tetragonal GdSbO4 (I41/a, No. 88) was studied in ML-r2SCAN meta-GGA, where its electron effective mass equals 0.4 electron masses. orthorhombic BiSnCs (C2221, No. 20) (carriers: electrons) was studied in ML-HSE06 with spin-orbit coupling where it matters, over all directions, where its electron effective mass equals 0.4 electron masses. triclinic Ta2Bi4O11 (P-1, No. 2) was studied in ML-r2SCAN meta-GGA, where its electron effective mass equals 2.2 electron masses. cubic PtScLiSi (F-43m, No. 216) was studied in ML-r2SCAN meta-GGA, where its electron effective mass equals 1.3 electron masses. Within ML-r2SCAN+rVV10, Al3Po3Sb2Au (P1) is found to have an electron effective mass of 0.12 electron masses. Within ML-r2SCAN meta-GGA, monoclinic Ta2Mg3O8 (C2/c, No. 15) is found to have an electron effective mass of 4 electron masses. rhombohedral BiGd15O24 (R3, No. 146) was studied in ML-r2SCAN meta-GGA, where its electron effective mass equals 3 electron masses. Within ML-r2SCAN+rVV10, triclinic GaTeSe2 (P1, No. 1) is found to have an electron effective mass of 0.5 electron masses.